# Predictions of a model fitted to DFT (not simulated directly)

We ran ML-r2SCAN meta-GGA on Sc6IrTe2 (P-62m, hexagonal) and found that its estimated VBM–CBM gap is 0.00 eV. We ran ML-r2SCAN meta-GGA on PtCr (P213, cubic) and found that its intrinsic resistivity at 300 K is 44.1 μΩ·cm. When HgTcBr6(0001) (R3, rhombohedral) is calculated with ML-r2SCAN+rVV10, the surface energy γ is 0.12 J m⁻². We ran ML-GGA-PBEsol on Mn3Zn(310) (Pm-3n, cubic) and found that its surface energy γ is 2.59 J m⁻². When C6H11O5N(10-2) (P1, triclinic) is calculated with ML-r2SCAN+U+rVV10, the VBM depth below vacuum is 6.19 eV. We ran ML-r2SCAN+rVV10 on 1L TiS3/Cd (10-10) and found that its work of adhesion W_adh for rigid separation is 0.48 J m⁻². When the (151) surface of TiAlGe (Cmcm) is calculated with ML-r2SCAN meta-GGA, the electron work function is 4.07 eV. We ran ML-r2SCAN meta-GGA on KAu(CrO4)2 (C2/c, monoclinic) and found that its static k value is 6.6. When Sr2CdSb2(130) (Cmc21, orthorhombic) (from the bulk band edges) is calculated with ML-HSE06 hybrid DFT, the VBM depth below vacuum is 3.46 eV. We ran ML-r2SCAN+rVV10 on amorphous Si74Lu17Zr9 oxynitride with 35% N (remark: a learned potential made the glass) and found that its energy of formation from the elements is -2.42 eV per atom. We ran ML-r2SCAN meta-GGA on Sc8OsPd2 (C2/m, monoclinic) and found that its K0 is 86 GPa. When Ba2CuN2 (I4/mmm, tetragonal) is calculated with ML-HSE06 hybrid DFT, the estimated VBM–CBM gap is 0.00 eV. When the β-Al1.5In0.25Ga0.25O3–β-(AlxGa1−x)2O3 (x = 0.375) heterointerface, pseudomorphic on β-Al0.75In0.25GaO3(010) is calculated with an ML model of a dielectric-dependent hybrid+SOC (remark: this method failed a lab check), the conduction band offset ΔEc (positive if lower in β-Al1.5In0.25Ga0.25O3) is -0.19 eV. When amorphous Si46Hf38P16 oxide is calculated with ML-r2SCAN+rVV10 (remark: a learned potential made the glass), the energy of formation from the elements is -3.12 eV per atom. We ran ML-r2SCAN+rVV10 on glassy Se-Sb-Te (33 at.% Sb and 31 at.% Te, balance Se) (remark: a learned potential made the glass) and found that its tensile modulus is 20.2 GPa. We ran ML-r2SCAN meta-GGA on glassy silicon gallium zirconium tellurium oxide (Si0.5Ga0.26Zr0.19Te0.05O1.87) (remark: a learned potential made the glass) and found that its static relative permittivity is 7.7. We ran ML-r2SCAN+rVV10 on In5Pt6Rh4Se21(010) (Pm, monoclinic) and found that its electron work function is 5.20 eV. When Ho(TeO3)Cl (Pnma) is calculated with ML-r2SCAN meta-GGA, the effective mass of electrons is 2.54 m_0. We ran ML-r2SCAN meta-GGA on MgB2C5N(010) (Imm2, orthorhombic) and found that its VBM depth below vacuum is 2.89 eV. When Ti2NbSnMo5Ir (P4mm) is calculated with ML-r2SCAN meta-GGA, the plasma frequency is 3.62 eV. We ran ML-r2SCAN meta-GGA on Ti4AgGa7Mg4 (Cm, monoclinic) and found that its heat of formation is -0.31 eV per atom. When Fe (110) on Sr2TiO4 (001) (K2NiF4 type) is calculated with ML-r2SCAN+rVV10 (remark: this method failed a lab check), the ideal work of separation is 1.24 J m⁻². We ran ML-r2SCAN meta-GGA on Sm on CdS(000-1) and found that its interfacial energy σ is -4.33 J m⁻². When the (11-20) surface of Ba35MgO36 (P3m1) (from the bulk band edges) is calculated with ML-HSE06 hybrid DFT, the VBM depth below vacuum is 3.53 eV.